Estimates, from a fitted model

# ML-estimated bandgap [eV]; ML-estimated thermal conductivity k [W/(cm K)]; ML-estimated Debye temperature [kelvins]; ML-estimated hardness [HV]; ML-estimated formation enthalpy [eV/atom]
NbCuF3 1.93 0.0221 306 500 -2.29
Hf0.25Ti0.75GeTe4 0.31 0.0088 183 190 -0.51
RbNdTa2O7 (Ima2) 3.90 0.0137 357 768 -3.17
GaGeAsSe 1.19 0.084 234 260 -0.44
CMg0.5NZn0.5 3.93 0.0311 382 480 -0.21
Li2Fe2GeSe6 1.19 0.0195 214 200 -0.65
Pr4Fe(SbS5)2 0.93 0.0087 262 270 -1.55
CsCo2B3O7 3.42 0.0321 377 734 -2.20
LiGa0.57In0.43Te2 1.83 0.0275 186 180 -0.70
CdGa4As4Se 1.29 0.056 290 500 -0.46
RbZn4In5Se12 1.97 0.0135 195 210 -0.78
Bi1.1Sb0.9YO4Cl 2.26 0.0170 313 350 -2.21
K3Ta9(TeO8)4 3.85 0.0203 337 616 -2.52
RbSiYSe4 (P2_12_12_1) 2.70 0.0096 185 210 -1.43
Al0.65In0.35N (P6_3mc) 3.39 0.213 625 1300 -1.05
CuRb2S4Ti 2.09 0.0113 215 160 -1.28